formula	space group	system	functional	result
LaCo₃SiB	No. 191	-	ML-r2SCAN	Re(ε) at 633 nm 2.8
HfZrCo₂	No. 63	-	ML-r2SCAN	elastic constant C44 67.0 GPa
ZrTi₁₅Te₃Pd₂Se₂	No. 72	-	ML-r2SCAN	elastic constant C66 65.8 GPa
IrIn₆Bi₂	No. 38	-	ML-r²SCAN+rVV10	reflectance at a wavelength of 633 nm 67.2 %
P₂H₉C₁₃N₂	No. 64	-	ML-r²SCAN+SOC	valence-band spin-splitting coefficient α 0.0000 eV Å
TmIr₃C	No. 221	neutral vacant Ir site, Ir-rich growth conditions	ML-r2SCAN	E_f (unrelaxed) 1.18 eV
Sr₂Ca₃Lu₂MgF₁₈	No. 1	T/K = 300	ML-r2SCAN	frequency ω at which the normalized cumulative κ_L reaches 50% 46.6 cm-1
Sr₂TiSeF₆	No. 225	-	ML-r2SCAN	atomisation energy per atom including spin-orbit effects 5.16 eV atom⁻¹
BaAu₄Sn₄	No. 12	-	ML-r2SCAN	volume-normalised absorption cross-section of a small spherical particle in water over 400–700 nm 16.1 μm²/μm³
Er₅Ga₂NiPt₃	No. 193	-	ML-r2SCAN	Fermi-level density of states g(E_F) in the presence of SOC 0.537 per eV per atom
Zr₁₀H₁₂MnN₂O₆	No. 15	-	ML-r²SCAN+rVV10	width of the magnon spectrum 23.3 meV
NiCuAsP	No. 44	-	ML-r2SCAN	imaginary part of the relative permittivity at 633 nm 18.9
CrFeRhSi	No. 216	-	ML-r2SCAN	reflectance at a wavelength of 450 nm 52.4 %
HgAlF6	R-3	-	ML-r²SCAN and HSE06	highest polar LO phonon frequency 676 cm-1
LaAlV2O8	P-3m1	-	ML-r2SCAN	in-plane (ab) electron effective mass 4.0 m0
Ag3In2SbSe6	P-3m1	-	ML-r2SCAN	crystal density 6.86 g cm⁻³